Estimates, from a fitted model

For each compound: ML-estimated formation enthalpy [eV/atom]; ML-estimated volume per atom [Å³]
manganese oxide (MnO4) | -0.9 14.38
YCu6.38Al5.62 intermetallic | -0.34 14.58
zinc carbide (Zn2C) | 0.15 11.80
silver chloride (AgCl2) | -0.47 23.6
RbBi(SeO4)2 | -1.1 15.60
Al7Pd3 intermetallic | -0.62 15.87
Fe5ClO7 | -1.6 12.10
Ni3SO6 | -1.4 10.57